# Output of a DFT surrogate (not simulated directly)

1. Ba3Cd(CO)3 [P63/m]: ML-r2SCAN meta-GGA energy of formation -1.56 eV/atom